ML-r²SCAN gives the HfO2–crystalline Mo3AlC4 interface (remark: a learned potential made the glass; this method failed a lab check) an effective work function of 4.03 eV. ML-r2SCAN with HSE06's shift gives amorphous Sr72Hf18Zr10 oxide (remark: a learned potential made the glass; this method failed a lab check) an estimated Tauc gap of 4.65 eV. ML-HSE gives the oxygen vacancy in rhombohedral SrHf2O2N2 in R3c (remark: further charges may be stable) a transition level above valence band (+1/0) of 2.32 eV. ML-r²SCAN gives a LaTe/β-Ga2O3(001) stack an interface energy of -2.21 J/m². ML-r²SCAN gives orthorhombic ThV2O6(SeO3) in Pbcm an energy of formation of -2.51 eV per atom. ML-r2SCAN+rVV10 with HSE06 band edges gives the cubic LaB6(111)/hexagonal BN(0001) interface (remark: this method failed a lab check) an electron barrier of 2.29 eV. ML-r²SCAN predicts that tetragonal LaVO4 in I41/amd (remark: without LO-TO splitting) has a top optical phonon of 885 cm⁻¹. ML-r²SCAN predicts that orthorhombic In3Ga4Sn in Pmmn has a shear modulus of 12.6 GPa. ML-r2SCAN+rVV10 predicts that P42/mnm IrO2(100) on Pnma Ni2Si(100) (remark: this method failed a lab check) has a work of separation of 3.12 J/m². ML-r2SCAN+rVV10 with HSE06 band edges gives a zirconium-for-lanthanum substitution in orthorhombic BaLaAuTeSe2 in Cmcm (remark: further charges may be stable) a transition level above valence band (0/-1) of 1.60 eV. ML-r²SCAN predicts that cubic Zn26GeS27 in F-43m has a mean lattice thermal conductivity with one isotope of each element at 300 K by the Boltzmann equation in r2SCAN of 12.6 W/(m K). ML-r²SCAN gives monoclinic Li2VO4 in P21/c a mean electron mass of 13.1 electron masses. ML-HSE predicts that an antimony-for-germanium substitution in tetragonal Ag2BeGeS4 in I-4 (remark: further charges may be stable) has a transition level above valence band (+1/0) of 1.47 eV. ML-r²SCAN gives the (001) surface of orthorhombic Sr5Sb2O2 in Pnma a surface energy of 0.63 J/m². ML-r2SCAN+rVV10 gives tetragonal Ba2Na2Sr2BeBi4 in P-4 (remark: without LO-TO splitting) a top optical phonon of 376 cm⁻¹. ML-r²SCAN gives the neutral silicon vacancy in triclinic Zn16PtSi15O48 in P1 (Si-rich conditions) a defect formation energy of 10.93 eV. ML-r2SCAN with HSE06 band edges gives the tellurium self-interstitial in tetragonal AlGaTe3 in I41/amd (optimal growth conditions for forming the defect) (remark: further charges may be stable) a formation energy with Fermi level in mid gap of 1.51 eV. ML-r²SCAN gives tetragonal MgIn2GeAs4 in I-4 a shear modulus of 29.3 GPa. ML-r²SCAN predicts that largely disordered Zn3Ir on amorphous Al2O3 with 4.5 O/nm² between them (remark: a learned potential made the glass; this method failed a lab check) has an effective work function of 4.92 eV. ML-r²SCAN predicts that orthorhombic Cu6AgAu5 in Cmmm has a shear modulus of 35.5 GPa. ML-r2SCAN+rVV10 with HSE06 band edges predicts that P-43m Cu3TaS4(110) on Fm-3m MgSe(100) has a valence offset (film less substrate) of 0.07 eV. ML-r2SCAN+rVV10 predicts that P63/mmc ScAl3C3(0001) on P63mc AlN(11-20) (remark: this method failed a lab check) has a work of separation of 1.64 J/m². ML-r2SCAN+U predicts that Fe/Ba site exchange in orthorhombic Ba4Fe4O11 in Cmmm (charge: 0) has an energy to exchange two nearby atoms of 4.29 eV. ML-r2SCAN+rVV10 gives K(110) deposited on ScPO4(100) (zircon type) (remark: this method failed a lab check) a work of separation of 0.52 J/m². ML-r2SCAN+rVV10 predicts that R-3m SrSn2As2(0001) on Fm-3m SnTe(110) (remark: this method failed a lab check) has a work of separation of 0.42 J/m². ML-r²SCAN predicts that rhombohedral Cs2RbIn3F12 in R-3m has a hole mass of 16.2 m_e. ML-r2SCAN+rVV10 predicts that the (11-1) surface of AgSn2P3 in Cc has a surface energy of 0.76 J/m². an ML model of a dielectric-dependent hybrid+SOC predicts that the NaSbO3/NaSb0.5Nb0.5O3 heterojunction on NdGaO3(001) (remark: this method failed a lab check) has an electron barrier from the first layer into the second of 1.59 eV. ML-RPBE gives the (101) surface of tetragonal ordered Sr0.5Ca0.5Bi in P4/mmm an adsorption energy of H by RPBE of 0.10 eV. ML-r2SCAN+rVV10 with HSE06 band edges gives cubic PbSe(111)/half-Heusler LiZnN(110) a valence offset (film less substrate) of 0.38 eV. ML-r2SCAN+rVV10 gives a-Hf0.46Al0.29Si0.25O1.046N0.539 (remark: a learned potential made the glass) a Young's modulus of 155 GPa. ML-r2SCAN with HSE06 band edges gives CoSi2 on Ga2AsP(110) (remark: this method failed a lab check) an electron barrier of 1.09 eV.